Task: estimate the ML-DFT-r2SCAN result for hexagonal W₂B₂C in No. 194.
Answer: shear modulus 249 GPa

Q: What does ML-DFT-r2SCAN give for monoclinic K₃AlCr₇Ag₂₁F₄₈ in No. 6?
A: The electronic permittivity by r2SCAN is 3.07.

Q: What does ML-HSE06 + SOC give for the interface of Ga₀.₁₈₇₅In₀.₈₁₂₅P with Ga₀.₈₇₅In₀.₁₂₅Sb on a (110) GaSb substrate (remark: this method failed a lab check)?
A: The electron barrier from the first layer into the second is 0.66 eV.

Q: What does ML-DFT-r2SCAN give for Mn6CoRu in Cmmm?
A: The bulk modulus is 120 GPa.

Task: estimate the ML-r2SCAN+rVV10 result for BaSr2Th3As6 in R3.
Answer: shear modulus 38.2 GPa

Task: estimate the ML-r2SCAN with hybrid band edges result for the a-Sc₀.₇La₀.₃O₁.₅/1L-MoTe₂ interface (remark: a learned potential made the glass; this method failed a lab check).
Answer: electron barrier 2.82 eV

Q: What does ML-DFT-r2SCAN give for tetragonal La₂Mg₂In intermetallic in No. 127?
A: The phonon-limited resistivity at 300 K is 91 μΩ cm.

Q: What does ML-r2SCAN with HSE06 band edges give for a La-on-Pa antisite defect in monoclinic Ba₂LaPaO₆ (barium lanthanum protactinium oxide) in No. 14 (remark: further charges may be stable)?
A: The transition level above valence band (+1/0) is 0.77 eV.

Q: What does ML-r2SCAN+rVV10 with HSE06 band edges give for the Hf (0001)/1L-WS₂ junction (remark: this method failed a lab check)?
A: The electron barrier is 0.83 eV.

Task: estimate the ML-DFT-r2SCAN result for triclinic CaTi₂Ge₄O₁₂ in No. 2.
Answer: mean lattice thermal conductivity with one isotope of each element at 300 K by the Boltzmann equation in r2SCAN 3.3 W/(m K)

Task: estimate the ML-r2SCAN with HSE06 band edges result for the Ti₅Ge₃/4H-SiC (0001̄) metal-semiconductor junction (remark: this method failed a lab check).
Answer: electron barrier 1.28 eV

Task: estimate the ML-DFT-r2SCAN result for Y-Ti glass (48 at.% Ti, balance Y) (remark: a learned potential made the glass).
Answer: density 4.45 g/cm³

Q: What does ML-DFT-r2SCAN give for a neutral vacancy on the Tl sublattice in hexagonal Hf₇Tl₂C₂N in No. 194 (under thallium-rich conditions)?
A: The formation energy is 2.65 eV.

Task: estimate the ML-DFT-r2SCAN result for orthorhombic Ca₂AlAs₉P₈ in No. 35.
Answer: electronic permittivity 9.8

Q: What does ML-DFT-HSE06 give for Zn-site In in monoclinic Li₃Zn₂SbO₆ in No. 12 (remark: further charges may be stable)?
A: The transition level above valence band (+1/0) is 4.27 eV.

Task: estimate the ML-DFT-HSE06 result for monoclinic BaZnCo₂F₈ (barium zinc cobalt fluoride) in No. 12.
Answer: electronic permittivity 2.21

Task: estimate the ML-r2SCAN+U+rVV10 result for the (001) surface of YSbO4 in P21.
Answer: ionization energy 6.89 eV

Task: estimate the ML-DFT-r2SCAN result for the (101̄1) surface plane of hexagonal LaFe₂H₆ (lanthanum iron hydride) in No. 191.
Answer: work function 3.56 eV

Task: estimate the ML-DFT-r2SCAN result for the Mg–Fe exchange defect in cubic MgHg₂Fe intermetallic in No. 225 (charge: 0).
Answer: energy to exchange two nearby atoms 0.05 eV

Task: estimate the ML-r2SCAN+U result for the Ga–Sb exchange defect in tetragonal GaSnSbO₆ in No. 102 (charge: 0).
Answer: energy to exchange two nearby atoms 0.98 eV

Q: What does ML-r2SCAN+rVV10 with HSE06 band edges give for CuZn(110) on NaCl(001) (rock salt structure)?
A: The electron barrier is 3.44 eV.

Task: estimate the ML-RPBE result for the (111) surface plane of tetragonal ScHfNb intermetallic in No. 129.
Answer: work function 3.67 eV

Q: What does ML-DFT-r2SCAN give for monoclinic K₂Mn₂Si₃O₉ in No. 7?
A: The formation energy is -2.65 eV per atom.

Q: What does ML-DFT-r2SCAN give for trigonal CaBiTeO₆ in No. 163?
A: The estimated band gap is 0.00 eV.

Q: What does ML-r2SCAN+rVV10 give for Co (0001) deposited on Ni₂B (101) (CuAl2 type) (remark: this method failed a lab check)?
A: The work of separation is 4.38 J/m².

Task: estimate the ML-r2SCAN+rVV10 result for monoclinic Nd₄Tl₃Ge₆Te₄O₂ in No. 11 (remark: 4f levels left out).
Answer: estimated band gap 0.00 eV

Q: What does ML-DFT-r2SCAN give for triclinic Sc₂ZrO₅ (scandium zirconium oxide) in No. 2 (temperature: 300 K)?
A: The isotopically pure lattice thermal conductivity is 6.9 W/(m K).

Q: What does ML-DFT-r2SCAN give for the (013) surface plane of orthorhombic LaYNi₂ intermetallic in No. 38?
A: The work function is 2.87 eV.

Task: estimate the ML-DFT-r2SCAN result for triclinic NaLi₂TlO₂ (sodium lithium thallium oxide) in No. 2.
Answer: formation energy -1.49 eV per atom

Q: What does ML-DFT-r2SCAN give for the (011̄1) surface plane of trigonal Ta₄As₈C₉S₆ in No. 156?
A: The surface energy is 0.64 J/m².

Task: estimate the ML-DFT-r2SCAN result for cubic Li₂Ba₂CeS₅ (lithium barium cerium sulfide) in No. 216.
Answer: shear modulus 22.4 GPa

Task: estimate the ML-TASK result for Ge3As2Se3 in I-42d.
Answer: estimated band gap 1.39 eV